Values estimated by a neural network for materials that may not exist:

When monoclinic CaY2BeO5 (space group P21/c, No. 14) is calculated with ML-DD-r²SCANH with spin-orbit coupling, the predicted band gap Eg is 6.90 eV.

We ran ML-r2SCAN on SiO2–CaO–B2O3 glass (65.6 mol% SiO2, 26.9 mol% CaO, 7.5 mol% B2O3) (remark: a learned potential made the glass) and found that its zero-frequency dielectric constant is 6.09.

When rhombohedral Sr2Al3Si (space group R-3m, No. 166) is calculated with ML-r²SCAN, quasi-harmonic to first order, the mean linear thermal expansion coefficient at 300 K from r2SCAN is 15.9 ppm/K.

We ran ML-r²SCAN+rVV10 on Sr14Ca10LaAl14As31 (space group Pm) and found that its elastic shear modulus is 32.8 GPa.

When monoclinic KV2O5 (space group P21/m, No. 11) is calculated with ML-HSE06, the predicted band gap Eg is 2.64 eV.

When LaNAu (space group C2/m) is calculated with ML-r2SCAN, the enthalpy of formation is -1.04 eV/atom.

When the point defect La(Zr) in orthorhombic Ag2ZrO3 (space group P212121, No. 19) is calculated with ML-HSE06 (remark: further charges may be stable), the trap level Et − Ev (1+/0) is 0.24 eV.

We ran ML-r2SCAN on the point defect V(O)^{0} in orthorhombic La2Ir2O7 (space group Cmc21, No. 36) (O-rich) and found that its E_f is 3.02 eV.

When the (110) surface of tetragonal Ce2CH2 (space group P4mm, No. 99) is calculated with ML-r2SCAN, the E_vac − EF is 2.22 eV.

We ran ML-r²SCAN+rVV10 on amorphous Hf79Ti13Si8 oxide (remark: a learned potential made the glass) and found that its volumetric mass density is 8.26 g/cm^3.

We ran ML-r²SCAN+rVV10 with HSE06 band edges on the AuIn2(111)/1L-PtSe2 junction (remark: this method failed a lab check) and found that its Schottky barrier to the conduction band is 0.75 eV.

When KNbO3/CaZrxTi1−xO3 (x = 0.75), (001) orientation, at the in-plane lattice constant of GdScO3 is calculated with an ML model of a dielectric-dependent hybrid + SOC (remark: this method failed a lab check), the band offset VBM(first layer) − VBM(second layer) is 0.35 eV.

We ran ML-r2SCAN on the (10-1) surface of monoclinic TlB15As8P8 (space group C2, No. 5) and found that its ionisation energy is 5.08 eV.

When β-Ga2O3/β-AlInxGa1−xO3 (x = 0.25), (001) orientation, at the in-plane lattice constant of β-Al1.25In0.25Ga0.5O3 is calculated with an ML model of a dielectric-dependent hybrid + SOC (remark: this method failed a lab check), the band offset VBM(first layer) − VBM(second layer) is 0.11 eV.

We ran ML-HSE06 on the point defect N(O) in Ca3Zn3Te2O12 garnet (remark: further charges may be stable) and found that its acceptor ionization energy (0/1−) is 2.61 eV.

When TlV4S8 (space group R3m) is calculated with ML-vdW-DF-cx, the enthalpy of formation is -0.89 eV/atom.

We ran ML-r2SCAN on trigonal Hf3Zr3TiN8 (space group P-3m1, No. 164) and found that its predicted band gap Eg is 0.00 eV.

When Cs2TePt3Au3F24 (space group P-1) (at 300 K) is calculated with ML-r2SCAN, the isotopically pure lattice thermal conductivity is 0.69 W/m-K.

We ran ML-r²SCAN with HSE06 band edges on a MgAg/6H-SiC(000-1) Schottky junction (remark: this method failed a lab check) and found that its Schottky barrier to the conduction band is 1.99 eV.

When the (100) surface of cubic ordered Ga0.875Al0.125N (space group F-43m, No. 216) (from the bulk band edges) is calculated with ML-HSE06, the ionisation energy is 5.97 eV.

We ran ML-r2SCAN on the (110) surface of rutile PdO2 (from the bulk band edges) and found that its ionisation energy is 7.60 eV.

We ran ML-r²SCAN with HSE06 band edges on an IrGe/3C-SiC(001) Schottky junction (remark: this method failed a lab check) and found that its Schottky barrier to the conduction band is 0.72 eV.

When an amorphous SiO2/HfO2 gate stack with 75% Ca–25% Mo oxide dipole layer is calculated with ML-r2SCAN (remark: a learned potential made the glass; this method failed a lab check; the HfO2 is largely crystalline), the ΔVT is -0.673 V.

We ran ML-r2SCAN on monoclinic AcMg3BRuO8 (space group C2/m, No. 12) (at 300 K) and found that its isotopically pure lattice thermal conductivity is 4.5 W/m-K.